Output of a DFT surrogate for materials that may not exist (not simulated directly):

Calculations on a neutral O vacancy in MgTi4(AsO4)6 (space group P-1) with ML-r2SCAN yield a vacancy-induced Δμ$_{tot}$ of 0.003 μ_B.
With ML-r²SCAN+rVV10, we obtain for a neutral Ag vacancy in AgIn3O5 (space group C2221) a vacancy-induced Δμ$_{tot}$ of 0.289 μ_B.
Calculations on a neutral Se vacancy in Y$_{2}$PtSe$_{4}$ (space group P4$_{2}$/n) with ML-r²SCAN+rVV10 yield a vacancy-induced Δμ$_{tot}$ of -0.001 μ_B.
With ML-r2SCAN, we obtain for a neutral N vacancy in Nb$_{2}$Ti$_{2}$N$_{3}$ (space group C2/m) a vacancy-induced Δμ$_{tot}$ of -0.002 μ_B.